Machine-learning estimates, not calculations

According to ML-estimated hybrid DFT (HSE06), Fe migration by the interstitial mechanism in BeO (P63mc) (wurtzite, charge +3) has a migration barrier of 1.75 eV.
According to surrogate hybrid DFT (HSE06), vacancy-mediated iron diffusion on the gallium sublattice in GaN (1- charge state) has a migration barrier of 2.56 eV.
At the ML-DFT (r2SCAN) level, nickel interstitial migration in tetragonal SrTiO3 (2+ charge state) shows a migration barrier of 1.97 eV.
At the ML-estimated DFT (r2SCAN) level, vacancy-mediated arsenic diffusion on the tellurium sublattice in ZnTe (1- charge state) shows a migration barrier of 1.99 eV.